## bct indium, dilute Ta solute
ML-r²SCAN results
E_sol relative to the pure solute element: 1.89 eV

## Rh (Fm-3m), dilute Bi solute
ML-r²SCAN results
E_sol relative to the pure solute element: 0.99 eV